Crystal & Space group & Case & Theory & Result \\
\hline
Li$_3$Sc(BO$_3$)$_2$ & P$\bar{1}$ & at T = 300 K & ML-DFT-r2SCAN & isotopically pure lattice thermal conductivity 4.6 W/(m K) \\
Lu$_6$WO$_{12}$ & P2$_1$/c & - & ML-DFT-r2SCAN & mean lattice thermal conductivity with one isotope of each element at 300 K by the Boltzmann equation in r2SCAN 3.3 W/(m K) \\
BeMgSn2P4 & I-4 & temperature: 300 & ML-DFT-r2SCAN & mean lattice thermal conductivity with one isotope of each element at 300 K by the Boltzmann equation in r2SCAN 24.4 W/(m K) \\
Ce6V2I2O13 & C2221 & - & ML-DFT-r2SCAN & mean lattice thermal conductivity with one isotope of each element at 300 K by the Boltzmann equation in r2SCAN 1.90 W/(m K) \\
BiK$_{4}$MgP$_{15}$ & #5 & temperature: 300 & ML-r2SCAN+rVV10 & mean lattice thermal conductivity with one isotope of each element at 300 K by the Boltzmann equation in r2SCAN 0.39 W/(m K) \\
ZnSnS$_2$ & Cm & at T = 300 K & ML-DFT-r2SCAN & isotopically pure lattice thermal conductivity 2.98 W/(m K) \\
CaPaP$_2$S$_8$ & P4$_2$/mbc & at T = 300 K & ML-r2SCAN+rVV10 & isotopically pure lattice thermal conductivity 1.56 W/(m K) \\
BaPbFeF$_7$ & P2$_1$/c & at T = 300 K & ML-r2SCAN+U & isotopically pure lattice thermal conductivity 0.83 W/(m K) \\
GaBrGe$_4$As$_2$ & R3m & temperature: 300 & ML-r2SCAN+rVV10 & mean lattice thermal conductivity with one isotope of each element at 300 K by the Boltzmann equation in r2SCAN 10.0 W/(m K) \\
Ag$_2$BeSnS$_4$ & I$\bar{4}$ & - & ML-DFT-r2SCAN & mean lattice thermal conductivity with one isotope of each element at 300 K by the Boltzmann equation in r2SCAN 0.96 W/(m K) \\
Ga$_4$ThO$_8$ & Cmcm & at T = 300 K & ML-DFT-r2SCAN & isotopically pure lattice thermal conductivity 5.2 W/(m K) \\
Tl(IO$_3$)$_3$ & R$\bar{3}$ & at T = 300 K & ML-DFT-r2SCAN & isotopically pure lattice thermal conductivity 1.13 W/(m K) \\
MgZn2As2 & P-3m1 & at 300 K & ML-DFT-r2SCAN & isotopically pure lattice thermal conductivity 2.38 W/(m K) \\
Cu$_4$HfS$_4$ & P$\bar{4}$3m & temperature: 300 & ML-DFT-r2SCAN & mean lattice thermal conductivity with one isotope of each element at 300 K by the Boltzmann equation in r2SCAN 2.02 W/(m K) \\
Li$_3$AlGeO$_5$ & R3 & at T = 300 K & ML-DFT-r2SCAN & isotopically pure lattice thermal conductivity 13.3 W/(m K) \\
Rb2TeSe3 & P21/c & - & ML-r2SCAN+rVV10 & mean lattice thermal conductivity with one isotope of each element at 300 K by the Boltzmann equation in r2SCAN 0.36 W/(m K) \\
Zn$_2$In$_2$S$_5$ & P$\bar{1}$ & - & ML-r2SCAN+rVV10 & mean lattice thermal conductivity with one isotope of each element at 300 K by the Boltzmann equation in r2SCAN 2.68 W/(m K) \\
MgThO3 & R3c & - & ML-DFT-r2SCAN & mean lattice thermal conductivity with one isotope of each element at 300 K by the Boltzmann equation in r2SCAN 6.3 W/(m K) \\
Li$_2$CaSnS$_4$ & I$\bar{4}$2m & - & ML-DFT-r2SCAN & mean lattice thermal conductivity with one isotope of each element at 300 K by the Boltzmann equation in r2SCAN 2.49 W/(m K) \\
Ca$_2$SnSe$_4$ & Pnma & - & ML-r2SCAN+rVV10 & mean lattice thermal conductivity with one isotope of each element at 300 K by the Boltzmann equation in r2SCAN 2.23 W/(m K) \\
Rb$_2$CaLaSe$_8$ & P2$_1$ & - & ML-DFT-r2SCAN & mean lattice thermal conductivity with one isotope of each element at 300 K by the Boltzmann equation in r2SCAN 0.54 W/(m K) \\
SrZr$_4$(AsO$_4$)$_6$ & R$\bar{3}$ & temperature: 300 & ML-DFT-r2SCAN & mean lattice thermal conductivity with one isotope of each element at 300 K by the Boltzmann equation in r2SCAN 0.82 W/(m K) \\
RbZnBP2O8 & P-1 & at 300 K & ML-DFT-r2SCAN & isotopically pure lattice thermal conductivity 1.26 W/(m K) \\
tetragonal Ca$_3$Mn$_2$O$_7$ & - & at T = 300 K & ML-r2SCAN+U+rVV10 & isotopically pure lattice thermal conductivity 7.6 W/(m K) \\
Cs7CoSi10P3 & P212121 & - & ML-r2SCAN+rVV10 & mean lattice thermal conductivity with one isotope of each element at 300 K by the Boltzmann equation in r2SCAN 0.48 W/(m K) \\
Tl$_3$InS$_6$ & R3 & at T = 300 K & ML-DFT-r2SCAN & isotopically pure lattice thermal conductivity 1.19 W/(m K) \\
NaTa$_4$Zn$_2$Co$_4$Cu$_2$O$_{18}$ & Aem2 & at T = 300 K & ML-r2SCAN+U & isotopically pure lattice thermal conductivity 2.55 W/(m K) \\
Cu$_2$SnSeS$_2$ & Cmc2$_1$ & at T = 300 K & ML-DFT-r2SCAN & isotopically pure lattice thermal conductivity 5.6 W/(m K) \\
ordered AlSb$_{0.5}$P$_{0.5}$ & I$\bar{4}$2d & - & ML-r2SCAN+rVV10 & mean lattice thermal conductivity with one isotope of each element at 300 K by the Boltzmann equation in r2SCAN 34 W/(m K) \\
ordered HgSn$_{0.5}$Si$_{0.5}$P$_2$ & I$\bar{4}$ & at T = 300 K & ML-DFT-r2SCAN & isotopically pure lattice thermal conductivity 2.00 W/(m K) \\
AlNbSeS$_3$ & P1 & at T = 300 K & ML-DFT-r2SCAN & isotopically pure lattice thermal conductivity 7.1 W/(m K) \\
ordered CdSe$_{0.8}$S$_{0.2}$ & R3m & - & ML-r2SCAN+rVV10 & mean lattice thermal conductivity with one isotope of each element at 300 K by the Boltzmann equation in r2SCAN 5.7 W/(m K) \\